Surrogate-model predictions

crystal & theory & remark & work of separation [J/m²] \\
\hline
Pnma PdGe(011) on Fm-3m MgO(100) & estimated r2SCAN+rVV10 & this method failed a lab check: work of separation & 0.56 \\
ScRh$_3$(100) [Pm-3m] on a MnPt(101) [P4/mmm] substrate & estimated r2SCAN+rVV10 & - & 4.21 \\
R-3m KSmS2(10-14) on Imma BaPbO3(100) & estimated r2SCAN+rVV10 & - & 1.03 \\
PdCoO$_2$(0001) [R-3m] on a Cu$_3$Au(111) [Pm-3m] substrate & estimated r2SCAN+rVV10 & - & 3.83 \\
P4/ncc Sr3SiO5(100) on Pc Ag2ZnSiO4(010) & estimated r2SCAN+rVV10 & - & 1.25 \\
Nb$_4$O$_5$(101) [P4$_2$/nmc] on an Ag$_2$ZnSiS$_4$(010) [Pc] substrate & estimated r2SCAN+rVV10 & this method failed a lab check: work of separation & 1.33 \\
NbB$_2$(0001) [P6/mmm] on a SrPd$_2$(110) [Fd-3m] substrate & estimated r2SCAN+rVV10 & - & 3.52 \\
Cu(110) [Fm-3m] on a Pb$_3$O$_4$(100) [Pbam] substrate & estimated r2SCAN+rVV10 & this method failed a lab check: work of separation & 1.79 \\
CsICl$_2$(01-12) [R-3m] on a SrCN$_2$(01-12) [R-3m] substrate & estimated r2SCAN+rVV10 & - & 0.34 \\
Cmc21 Bi2GeO5(110) on I4/mmm SrO2(001) & estimated r2SCAN+rVV10 & - & 0.46 \\
ScPt(110) [Pm-3m] on a Mo$_2$C(010) [Pbcn] substrate & estimated r2SCAN+rVV10 & - & 3.4 \\
P42/mnm RuO2(110) on I-42d CdSnAs2(100) & estimated r2SCAN+rVV10 & this method failed a lab check: work of separation & 1.25 \\
LaPt$_2$(110) [Fd-3m] on a ZrSe$_3$(001) [P2$_1$/m] substrate & estimated r2SCAN+rVV10 & this method failed a lab check: work of separation & 1.6 \\
Pm-3n W(110) on P-4m2 AlInP2(112) [zincblende (110)] & estimated r2SCAN+rVV10 & this method failed a lab check: work of separation & 3.06 \\
GdSb(100) [Fm-3m] on a TbHg(111) [Pm-3m] substrate & estimated r2SCAN+rVV10 & - & 1.88 \\
LaS(100) [Fm-3m] on a CaCd$_2$P$_2$(10-11) [P-3m1] substrate & estimated r2SCAN+rVV10 & this method failed a lab check: work of separation & 1.09 \\